Estimates for ideal, clean interfaces

## tetragonal NbRu (101)/hexagonal K3Bi (10-10)
ML-estimated r2SCAN+rVV10 results
remark: this method failed a lab check: work of separation
separation work: 1 J/m²

## orthorhombic Cu3Sn (100)/hexagonal InN (10-10)
ML-estimated r2SCAN+rVV10 results
remark: this method failed a lab check: work of separation
separation work: 1.74 J/m²

## cubic YSb (100)/hexagonal HfB2 (10-11)
ML-estimated r2SCAN+rVV10 results
separation work: 2.16 J/m²

## Ce (111) on SiO2 (0001) (quartz structure)
ML-estimated r2SCAN+rVV10 results
remark: this method failed a lab check: a work of adhesion's change between two substrates
ideal work of separation (W_sep): 0.42 J/m²

## cubic Cu3NbS4 (110)/cubic IrSb3 (110)
ML-estimated r2SCAN+rVV10 results
separation work: 1.15 J/m²

## orthorhombic CaCl2 (100)/tetragonal ZnIn2Te4 (100)
ML-estimated r2SCAN+rVV10 results
separation work: 0.34 J/m²

## Pnma Cs2S(100) on I41/amd TiO2(112)
ML-estimated r2SCAN+rVV10 results
separation work: 0.44 J/m²

## Fm-3m TiN(100) on Fm-3m LaTe(100)
ML-estimated r2SCAN+rVV10 results
separation work: 0.85 J/m²

## tetragonal WB (001)/SiC (100) [F-43m]
ML-estimated r2SCAN+rVV10 results
remark: this method failed a lab check: work of separation
separation work: 5.54 J/m²

## I41md NbP(001) on P213 RhSi(100)
ML-estimated r2SCAN+rVV10 results
separation work: 4.4 J/m²

## cubic Cr3Si (111)/hexagonal Ti2InN (0001)
ML-estimated r2SCAN+rVV10 results
separation work: 5.32 J/m²

## P-3m1 PdTe2(0001) on Pnma PtSi(100)
ML-estimated r2SCAN+rVV10 results
separation work: 1.3 J/m²

## cubic Sc3InN (111)/cubic Yb (110)
ML-estimated r2SCAN+rVV10 results
separation work: 2.02 J/m²

## cubic Cu3Au (110)/tetragonal CuInTe2 (110)
ML-estimated r2SCAN+rVV10 results
remark: this method failed a lab check: work of separation
separation work: 1.6 J/m²

## tetragonal Ta2B (001)/hexagonal Sr (10-11)
ML-estimated r2SCAN+rVV10 results
separation work: 2.13 J/m²

## P4/mmm TiAlN2(001) [rock salt (100)] on Fm-3m GdSb(100)
ML-estimated r2SCAN+rVV10 results
separation work: 1.48 J/m²

## P63/mmc TaS2(0001) on P4/nmm BiOBr(001)
ML-estimated r2SCAN+rVV10 results
remark: this method failed a lab check: work of separation
separation work: 0.24 J/m²

## Ni(111) on InTaO4(010) (wolframite structure)
ML-estimated r2SCAN+rVV10 results
remark: this method failed a lab check: a work of adhesion's change between two substrates
ideal work of separation (W_sep): 1.75 J/m²

## cubic Cu (111)/cubic RhSi (110)
ML-estimated r2SCAN+rVV10 results
separation work: 3.08 J/m²

## Pd (001) on Nb2C (01−11) (anti-CdI2 structure)
ML-estimated r2SCAN+rVV10 results
remark: this method has passed no lab check, and failed one on pairs that react
ideal work of separation (W_sep): 4.17 J/m²

## trigonal Ti6O (10-10)/trigonal Ti3O (10-10)
ML-estimated r2SCAN+rVV10 results
separation work: 4.94 J/m²

## tetragonal Li2CN2 (101)/tetragonal Ca4As2O (001)
ML-estimated r2SCAN+rVV10 results
separation work: 0.82 J/m²

## Cmcm ScGe2(010) on I4/mmm In(001)
ML-estimated r2SCAN+rVV10 results
separation work: 1.58 J/m²

## TaN (11-20) [P-6m2]/orthorhombic CaTi2O4 (001)
ML-estimated r2SCAN+rVV10 results
separation work: 2.62 J/m²